{"compound": "RbBa₂BiI₂", "space_group": "P3̄m1", "method": "ML-r2SCAN+rVV10", "mean atomic volume [Å^3/atom]": 47}
{"compound": "Ba₂SiZrO₆", "space_group": "Fm3̄m", "method": "ML-r2SCAN", "mean atomic volume [Å^3/atom]": 13}
{"compound": "Y6Zn10FePt5", "space_group": "P-3m1", "method": "ML-r2SCAN+rVV10", "mean atomic volume [Å^3/atom]": 18}
{"compound": "ZrMo5Ir2", "space_group": "P-4m2", "method": "ML-r2SCAN", "mean atomic volume [Å^3/atom]": 16}
{"compound": "Sc3TiSi2O9", "space_group": "Pnnm", "method": "ML-r2SCAN", "mean atomic volume [Å^3/atom]": 12}
{"compound": "Cu13Si3Ni3Pt5Rh3", "space_group": "P-42m", "method": "ML-r2SCAN", "mean atomic volume [Å^3/atom]": 12}
{"compound": "LaCoRhMg₂", "space_group": "P4/nmm", "method": "ML-r2SCAN", "mean atomic volume [Å^3/atom]": 21}
{"compound": "NbPd3", "space_group": "Pm-3m", "method": "ML-r2SCAN", "mean atomic volume [Å^3/atom]": 15}